Rough figures, taken from calculations and perturbed at random

[approximate r2SCAN] wurtzite ZnO, interstitial Pt atoms in charge state 0: migration energy (within the (0 0 1) plane) = 1.43 eV
[approximate HSE06] zinc-blende GaP, Zn substituting for Ga and the H interstitial on neighbouring sites: binding energy (Fermi level at the conduction band's bottom) = -0.43 eV
[approximate HSE06] monoclinic HfO2 (space group P21/c), In on Hf's site next to La on Hf's site (remark: the host may rearrange around In_Hf–La_Hf(+1); a lower state of In_Hf–La_Hf(+1) may be missing; the host may rearrange around In_Hf–La_Hf(0)): charge transition level (+1/0) below the conduction band minimum = 5.24 eV
[approximate r2SCAN] GaSb (space group F-43m), Zr interstitial [+1], zinc-blende, unpaired electrons: 3 (remark: If the spin changes on the way, to 1 unpaired electrons, the barrier in r2SCAN could be as low as 1.47 eV): diffusion barrier (in all three dimensions) = 1.77 eV
[approximate HSE06] α-quartz SiO2, O vacancy in the first coordination shell of C on the O sublattice (remark: C_O–v_O(+2) has rearranged away from the named sites; the host may rearrange around C_O–v_O(+2); a lower state of C_O–v_O(+2) may be missing; C_O–v_O(+2) may not be converged): energy released by the reaction C_O(0) + v_O(+2) → C_O–v_O(+2) = 0.68 eV
[approximate HSE06] MgO (space group Fm-3m), vacant O site beside a Ti_Mg substitution: association energy for Ti_Mg(+1) + v_O(+1) → Ti_Mg–v_O(+2) = -0.38 eV
[approximate HSE06] Si-I, Ga_Si-Cu_i pair: binding energy, neutral complex from neutral partners = 2.41 eV
[approximate r2SCAN] Sc2O3 (space group Ia-3), vacancy-assisted N on O sites (with V_O) in charge state -1, bixbyite: migration barrier (in all three dimensions) = 2.95 eV
[approximate HSE06] α-Al2O3 (space group R-3c), one Ge atom in place of a host Al atom directly beside Ge at a site normally held by Al: location of ε(0/-2) above the valence band edge = 5.79 eV
[approximate HSE06] diamond, hydrogen atom at an interstitial site beside an extra, interstitial carbon atom: binding energy (positive if they attract) (C_i(0) + H_i(+1) → C_i–H_i(+1)) = 4.09 eV
[approximate HSE06] GeO2, 0 state of the S_O-V_O pair, α-quartz (remark: The program warned of excitonic_instability at the lowest form or on the highest hop, so an electronic state may not be the lowest; At the highest saddle the closed shell isn't the lowest electronic state): hopping barrier for long-range diffusion (along [0 0 1]) = 3.44 eV
[approximate r2SCAN] BeO (space group P63mc), Pt migration by the interstitial mechanism, wurtzite, charge +2: energy barrier for diffusion (excluding formation) (in all three dimensions) = 1.21 eV
[approximate HSE06] zinc-blende SiGe, vacant Si site beside a Ge vacancy, an ordered alloy (remark: v_Ge–v_Si can rearrange into a lower defect): position of the -2/-3 level above the VBM = 0.7 eV
[approximate HSE06] wurtzite GaN, substitutional As on the N sublattice next to Sn substituting for Ga: binding energy (positive if they attract) (Fermi level at mid-gap) = -0.06 eV
[approximate HSE06] monoclinic Ga2O3, N on O's site next to Si on Ga's site (remark: N_O–Si_Ga(+5) is lower with its parts further apart; N_O–Si_Ga(+5) has rearranged away from the named sites; the host may rearrange around N_O–Si_Ga(+5); N_O–Si_Ga(+5) may not be converged): binding energy of the complex formed via N_O(+4) + Si_Ga(+1) → N_O–Si_Ga(+5) = -2.05 eV
[approximate HSE06] 4H-SiC, complex of Ge occupying one Si site and a single Be atom replacing Si at nearest-neighbour separation: transition level for 0/-1 relative to the VBM = 0.04 eV